Surrogate-model predictions for real and hypothetical materials (not first-principles results):

| Formula | Theory | Remark | Result |
|---|---|---|---|
| amorphous SiScAlTiO$_x$ (Si:Sc:Al:Ti = 49:30:14:7) | ML-DFT-HSE06 | a learned potential made the glass | estimated bandgap with tail states 4.88 eV |
| amorphous Al72Si24Mg4 oxide | ML-DFT-HSE06 | a learned potential made the glass | estimated bandgap with tail states 5.40 eV |
| amorphous YSiMgO$_x$ (Y:Si:Mg = 46:37:17) | ML-DFT-HSE06 | a learned potential made the glass | estimated bandgap with tail states 5.50 eV |
| amorphous Si15Se17S68 | ML-DFT-HSE06 | a learned potential made the glass | estimated energy gap excluding band tails 3.12 eV |
| amorphous Ge–Te–Se (18 at.% Ge, 29 at.% Te and 53 at.% Se) | ML-r2SCAN+D3 | a learned potential made the glass | estimated energy gap excluding band tails 1.36 eV |
| amorphous Si-Mg-Sc-O-N (cation ratio Si:Mg:Sc = 75:19:6, N/(N+O) = 0.35) | ML-DFT-r2SCAN | a learned potential made the glass | estimated bandgap with tail states 3.22 eV |
| amorphous Ge–Si–As–Te–Se (17 at.% Ge, 8 at.% Si, 28 at.% As, 42 at.% Te and 5 at.% Se) | ML-DFT-HSE06 | a learned potential made the glass | estimated energy gap excluding band tails 1.48 eV |
| amorphous SrLaSiO$_x$ (Sr:La:Si = 42:38:20) | ML-DFT-HSE06 | a learned potential made the glass | estimated bandgap with tail states 4.76 eV |
| amorphous SiLaMgO$_x$ (Si:La:Mg = 52:28:20) | ML-DFT-r2SCAN | a learned potential made the glass | estimated bandgap with tail states 4.48 eV |
| amorphous Sb38Si17S21Te24 | ML-DFT-HSE06 | a learned potential made the glass | estimated energy gap excluding band tails 1.62 eV |
| amorphous Ge–Sb–S (21 at.% Ge, 52 at.% Sb and 27 at.% S) | ML-r2SCAN+D3 | a learned potential made the glass | estimated energy gap excluding band tails 1.12 eV |
| amorphous Al-Mg-O-N (cation ratio Al:Mg = 67:33, N/(N+O) = 0.39) | ML-DFT-r2SCAN | a learned potential made the glass | estimated bandgap with tail states 2.60 eV |
| amorphous Se oxynitride with 21% N | ML-DFT-HSE06 | a learned potential made the glass | estimated bandgap with tail states 3.40 eV |
| amorphous Y62Si25Sc13 oxide | ML-DFT-r2SCAN | a learned potential made the glass | estimated bandgap with tail states 4.36 eV |
| amorphous Al–Ge–Te–S (9 at.% Al, 36 at.% Ge, 28 at.% Te and 27 at.% S) | ML-DFT-HSE06 | a learned potential made the glass | estimated energy gap excluding band tails 1.75 eV |
| amorphous MgTaSiO$_x$ (Mg:Ta:Si = 55:33:12) | ML-DFT-HSE06 | a learned potential made the glass | estimated bandgap with tail states 5.07 eV |